Surrogate-model predictions

ML-estimated r2SCAN+rVV10 run on I4/mcm Mo2B(001) on Fm-3m NdS(100) finished: separation work = 2.59 J/m2